## AuCAs (1-10) (P-3, trigonal)
ML-r2SCAN results
E_surf: 0.44 J/m^2

## Na2Hf3Sn5Ge6Pd6 (-112) (P-1, triclinic)
ML-r2SCAN results
E_surf: 0.88 J/m^2

## Zn4MoN4 (R-3m), (01-12) surface
ML-r2SCAN results
E_surf: 0.78 J/m^2

## MnInO3 (R3m), (11-20) surface
ML-r2SCAN results
E_surf: 1.16 J/m^2

## AcRhRuO6 (0001) (P312, trigonal)
ML-r2SCAN results
E_surf: 1.04 J/m^2

## CaGa2SnP4 (114) (I-42m, tetragonal)
ML-r2SCAN+rVV10 results
E_surf: 0.75 J/m^2

## Bi24Nb2O41 (011) (P222, orthorhombic)
ML-r2SCAN results
E_surf: 0.52 J/m^2

## AcAt3 (11-20) (P6_3/m, hexagonal)
ML-r2SCAN+rVV10 results
E_surf: 0.20 J/m^2

## ScIn6CuAg4 (111) (P4mm, tetragonal)
ML-r2SCAN results
E_surf: 0.73 J/m^2

## Mg4Ge (010) (Cmmm, orthorhombic)
ML-r2SCAN results
E_surf: 0.65 J/m^2

## Ag2Al (100) (P2_1/m, monoclinic)
ML-r2SCAN results
E_surf: 0.99 J/m^2

## MnCo3Al2 (110) (P4/mmm, tetragonal)
ML-r2SCAN results
E_surf: 2.38 J/m^2

## Co2AlTe (001) (I4/mmm, tetragonal)
ML-r2SCAN results
E_surf: 0.06 J/m^2

## La2Ag3Zn4Al (P-4m2), (001) surface
ML-r2SCAN results
E_surf: 1.11 J/m^2

## Hf2Zr2ReOs (100) (Cmc2_1, orthorhombic)
ML-r2SCAN results
E_surf: 2.06 J/m^2

## AlBiAu6(BO3)8 (P2), (011) surface
ML-r2SCAN+U results
E_surf: 0.76 J/m^2